Machine-learning estimates, not calculations

2H-tungsten diselenide (P6₃/mmc), beryllium–chlorine defect pair (Beᵢ–Cl_{Se}); ML-DFT-HSE06; pair binding energy (> 0 is attractive) for Cl_{Se}[+1] + Beᵢ[+2] -> (Cl_{Se}-Beᵢ)[+3]: -0.8 eV
4H-silicon carbide (P6₃mc), manganese–strontium defect pair (Mnᵢ–Sr_{Si}); surrogate DFT-HSE06; pair binding energy (> 0 is attractive) for neutral defects: 3.25 eV
Si (silicon), lanthanum–indium defect pair (La_{Si}–In_{Si}); ML-DFT-HSE06; pair binding energy (> 0 is attractive) for neutral defects: 1.57 eV
β-Ga2O3 (C2/m), Ca on Ga's site next to Mg on Ga's site; ML-DFT-HSE06; pair binding energy (> 0 is attractive) for Ca_{Ga}[-1] + Mg_{Ga}[0] -> (Ca_{Ga}-Mg_{Ga})[-1]: 0.22 eV